Approximate values from a learned model for materials that may not exist.

ML-r²SCAN predicts that ThGeC6 in Pccn (T = 300 K) has a kL (no isotope scattering) of 8 W m⁻¹ K⁻¹. ML-r²SCAN+rVV10 predicts that K8Hg2In5TaSe16 in Cmm2 has a predicted electronic band gap of 1.7 eV.